Approximate values: calculated results with some random noise added.

Our approximate r2SCAN meta-GGA estimate of the vacancy formation energy (Evf) for vacancy-mediated Re diffusion on the Ta sublattice in bcc Ta is 3.40 eV.
With approximate HSE06 hybrid DFT, the migration barrier for 3D diffusion for vacancy-mediated Zr diffusion on the Sn sublattice in rutile SnO₂ (-4 charge state) is about 3.4 eV.
Within the approximate r2SCAN+rVV10 with HSE06 band edges approximation, the VBO (HfS₂ relative to SnS₂) for a vertical SnS₂/HfS₂ heterostructure of monolayers (remark: this method failed a lab check: barrier for holes) takes the value about 0.28 eV.
Approximate r2SCAN meta-GGA predicts the E(impurity at interface) − E(impurity in bulk Si) for substitutional C on Ge or Si sites at the Si₀.₇₅Ge₀.₂₅/Si(110) interface (1.19·10¹⁴ at./cm²) (remark: the alloy is an ordered stand-in) to be -0.07 eV.
Property: pairing energy for (Si_Hf-Oᵢ)¹⁺ from Si_Hf¹⁺ + Oᵢ⁰ (energy released on pairing); system: the Si_Hf-Oᵢ complex in HfO₂ (Pca2₁); approximate r2SCAN meta-GGA value: about 1.01 eV.
The pairing energy for neutral defects (energy released on pairing) for Be on Ga's site next to a vacancy of Sb in zinc-blende GaSb (F-43m) (remark: v_Sb can rearrange into a lower defect), according to approximate HSE06 hybrid DFT, is about 0.94 eV.
Density functional theory with approximate HSE06 hybrid DFT puts the migration barrier for 3D diffusion for vacancy-mediated Fe diffusion on the In sublattice in bixbyite In₂O₃ (-3 charge state, unpaired electrons: 5) at 1.87 eV.
Our approximate r2SCAN+rVV10 with HSE06 band edges estimate of the VBO (CuGaSe₂ relative to AlInP₂) for a tetragonal CuGaSe₂(110)/tetragonal AlInP₂(100) [zincblende (110)] junction is about 0.56 eV.
With the approximate r2SCAN+rVV10 with HSE06 band edges functional, the VBO (HgCdTe₂ relative to CdSe) for a tetragonal HgCdTe₂(100) [zincblende (110)]/hexagonal CdSe(101̄0) junction works out to 0.26 eV.
For the Ca_Al-Cuᵢ complex in α-Al₂O₃ (R3̄c) (remark: Ca_Al–Cu_i(+3) may not be converged), the (2+/3+) thermodynamic transition level above the valence band edge at the approximate PBE0 level of theory is 1.10 eV.
If approximate HSE06 hybrid DFT is used for substitutional Pb on Ge or Si sites at the Si₀.₇₅Ge₀.₂₅/Si(110) interface (1.19·10¹⁴ at./cm²) (remark: the alloy is an ordered stand-in), the resulting bulk-to-interface segregation energy ΔE_seg (Si₀.₇₅Ge₀.₂₅ bulk reference) is -0.1 eV.
Approximate r2SCAN meta-GGA predicts the strongest segregation energy for the Ni(Zn) alloy at 700 K to be -0.16 eV.
Approximate PBE0 (2+/3+) thermodynamic transition level above the valence band edge for interstitial H next to interstitial N in monoclinic HfO2 (P21/c) (remark: H_i–N_i can rearrange into a lower defect): about 2.5 eV.
[approximate r2SCAN meta-GGA] The 3D migration energy Em (upper bound) for diffusion of interstitial Ca in polar orthorhombic HfO₂ (+2 charge state) (remark: r2SCAN's barrier changed by +0.47 eV from the smaller supercell to the larger, so it may not be converged in the cell's size) is 2.1 eV.
[approximate HSE06 hybrid DFT] The metastable (1-/0) thermodynamic transition level below the conduction band edge for the Ga_Al-Ge_Al complex in alpha-Al₂O₃ is 2.7 eV.
In the case of the B-doped a-Ti₀.₅₀Si₀.₅₀/Si contact (wide sample 6, dopant on Si site 1 in the film, next to 3 Ti + 3 Si), the segregation energy ΔE_seg vs. bulk from approximate HSE06 + SOC is -0.14 eV.
For the Bi_Si-Sb_Si complex in Si, the pairing energy for neutral defects (energy released on pairing) expected from approximate HSE06 hybrid DFT is 0.47 eV.
